A fitted model's guesses for materials that may not exist.

Within ML-r2SCAN+rVV10 with HSE06 band edges, tetragonal Sr2TiO4(001)/cubic SiGe(110) is found to have a valence band lineup (Sr2TiO4 measured from SiGe) of -3.33 eV.